# Learned estimates of DFT results for real and hypothetical materials

According to ML-r²SCAN+rVV10, hexagonal Pt3MoSe2S6 [P-6m2, No. 187] has an effective mass (holes) of 1.13 m₀.
At the ML-r2SCAN meta-GGA level, monoclinic Ba3PtGa10O20 [C2/m, No. 12] shows an effective mass (holes) of 4.8 m₀.
At the ML-r2SCAN meta-GGA level, tetragonal Ba4CaZr5O15 [I-42m, No. 121] shows an effective mass (holes) of 2.72 m₀.
At the ML-r²SCAN+rVV10 level, monoclinic Ba8Sr7CaAs8Br8 [Cm, No. 8] shows an effective mass (holes) of 2.19 m₀.
At the ML-r²SCAN+U level, orthorhombic cesium manganese fluoride (CsMnF3) [Pnma, No. 62] shows an effective mass (holes) of 27.0 m₀.
At the ML-r²SCAN+rVV10 level, monoclinic CsAlP2Se7 [C2, No. 5] shows an effective mass (holes) of 1.58 m₀.
According to ML-r2SCAN meta-GGA, rhombohedral Tl3Sc3ZrO8 [R-3m, No. 166] has an effective mass (holes) of 0.62 m₀.
According to ML-r2SCAN meta-GGA, MgGa2TeO6 [C2/c] has an effective mass (holes) of 3.5 m₀.
According to ML-r²SCAN+rVV10, hexagonal RbBa10Sb6P [P63/mmc, No. 194] has an effective mass (holes) of 0.74 m₀.
At the ML-r²SCAN+rVV10 level, trigonal ZrTa2CdTeO11 [P312, No. 149] shows an effective mass (holes) of 4.2 m₀.
At the ML-r2SCAN meta-GGA level, triclinic Rb6Be8O11 [P-1, No. 2] shows an effective mass (holes) of 11.2 m₀.
According to ML-r2SCAN meta-GGA, rhombohedral KTh2(AsO4)3 [R3, No. 146] has an effective mass (holes) of 8.8 m₀.